# Neural-network predictions for real and hypothetical materials (not simulated directly)

ML-r²SCAN+rVV10 with HSE06 band edges predicts that monolayer GeSe on TiTe2 (remark: this method failed a lab check) has an electron barrier of 1.62 eV.